# Surrogate-model predictions for real and hypothetical materials

Sc5Ir2Cu2 [C2/m] by ML-DFT-r2SCAN -> bare plasma frequency ωpl 2.6 eV
SrYCoPd [Amm2] by ML-DFT-r2SCAN -> bare plasma frequency ωpl 1.8 eV
MgAgSn2 [P4/mmm] by ML-DFT-r2SCAN -> bare plasma frequency ωpl 8.3 eV
AsOs2Pd2Au9 [Pc] by ML-DFT-r2SCAN -> bare plasma frequency ωpl 3.6 eV
HfPd3Al2 [P-3m1] by ML-DFT-r2SCAN -> bare plasma frequency ωpl 4.4 eV
Li2MoTe3 [Amm2] by ML-DFT-r2SCAN -> bare plasma frequency ωpl 1.3 eV
Mg4AuGa [C2/c] by ML-DFT-r2SCAN -> bare plasma frequency ωpl 5.0 eV
Nb4PdAu2 [Cmcm] by ML-DFT-r2SCAN -> bare plasma frequency ωpl 4.1 eV